Estimated by a model fitted to DFT

Within ML-r2SCAN+rVV10, ThIr5(10-10)/TiSe(10-10) is found to have a work of separation of 3.05 J/m².
Sc(0001) on a LaGaO3(120) substrate was studied in ML-r2SCAN+rVV10 (remark: this method failed a lab check: a work of adhesion's change between two substrates), where its work of separation equals 3.06 J/m².